Surrogate-model predictions

Q: What does surrogate HSE06 give for a single Zn atom replacing Hf as a nearest neighbour of Si on the O sublattice in Hf0.5Zr0.5O2 in hafnia's polar orthorhombic form, with Hf and Zr in alternate (001) planes?
A: The pair binding energy at total charge -4 is 0.27 eV.

Task: estimate the estimated HSE06 result for substitutional Sc on the Hf sublattice next to a N atom at an interstitial site in HfO2 (Pca21).
Answer: binding energy (positive if they attract) (Sc_Hf(0) + N_i(+3) → Sc_Hf–N_i(+3)) 1.2 eV

Q: What does ML-estimated r2SCAN give for As(i) with charge +3 in monoclinic ZrO2?
A: The rate-limiting migration barrier is 3.02 eV.

Q: What does ML-estimated HSE06 give for a nearest-neighbor pair of interstitial O and C replacing a N atom in wurtzite GaN?
A: The binding energy for E_F pinned at the valence band's top is 2.79 eV.

Q: What does estimated HSE06 give for a nearest-neighbor pair of W substituting for Al and Ni at an Al site in zinc-blende AlAs (remark: shallow levels aren't counted)?
A: The ε(+1/0) − E_V is 0.84 eV.

Q: What does ML-predicted HSE06 give for the As_O-Li_Al complex in alpha-Al2O3 (R-3c) (remark: shallow levels aren't counted)?
A: The +5/+4 ionization level above the VBM is 0.66 eV.

Q: What does ML-estimated HSE06 give for a complex of a Cl_O substitution and a Mn_i interstitial in monoclinic Ga2O3?
A: The binding energy (positive if they attract) (Cl_O(+1) + Mn_i(+1) → Cl_O–Mn_i(+2)) is -0.52 eV.

Task: estimate the estimated HSE06 result for Fe substituting for Si paired with a Hf atom occupying a Si site in α-quartz SiO2 (remark: shallow levels aren't counted).
Answer: transition level below conduction band (+1/0) 6.82 eV

Task: estimate the ML-HSE06 result for In on C's site next to interstitial O in 4H-SiC.
Answer: energy released by the reaction In_C(+2) + O_i(+1) → In_C–O_i(+3) 1.02 eV

Task: estimate the ML-HSE06 result for a nearest-neighbor pair of a missing nitrogen atom and substitutional hafnium on the silicon sublattice in beta-Si3N4.
Answer: energy lowering upon pairing, Hf_Si(0) + v_N(+1) → Hf_Si–v_N(+1) 1.27 eV

Q: What does surrogate HSE06 give for Sn_Si + V_Si complex carrying total charge -2 in silicon?
A: The hopping barrier for long-range diffusion is 1.64 eV.

Q: What does ML-estimated HSE06 give for the Be_Ge-V_Ge pair in alpha-quartz GeO2?
A: The defect-pair binding energy for Be_Ge(0) + v_Ge(0) → Be_Ge–v_Ge(0) is 2.11 eV.

Q: What does ML-predicted HSE06 give for the Ni_Y substitutional defect as a nearest neighbour of the Ag_Y substitutional defect in bixbyite Y2O3 (remark: shallow levels aren't counted)?
A: The +1/0 thermodynamic level below the CBM is 4.76 eV.

Q: What does estimated HSE06 give for Zn on W's site next to a vacancy of Se in 2H-WSe2 (P63/mmc)?
A: The binding energy (positive if they attract) (Fermi level at the conduction band's bottom) is 0.11 eV.

Task: estimate the surrogate HSE06 result for a Sb_C substitution paired with an extra, interstitial Na atom in diamond (remark: shallow levels aren't counted).
Answer: +2/0 ionization level above the VBM 4.32 eV

Q: What does ML-predicted HSE06 give for one As atom in place of a host Ge atom immediately neighbouring Te substituting for Ge in diamond-cubic Ge?
A: The binding energy (positive if they attract) (As_Ge(+1) + Te_Ge(+2) → As_Ge–Te_Ge(+3)) is -0.86 eV.